# Properties predicted by machine learning for known or invented materials

Compound, Space group, Method, Estimated band-gap energy [eV]
barium copper iron oxide BaCuFeO3, Pc, ML-r²SCAN+U, 1.88